Machine-learning estimates for real and hypothetical materials (not first-principles results).

La₅Si₃/InGaP₂(110) / ML-r²SCAN / areal energy density of the interface -1.38 J/m²
Ti₄GeC₂ (P6₃/mmc) / ML-r²SCAN / E_form -0.86 eV per atom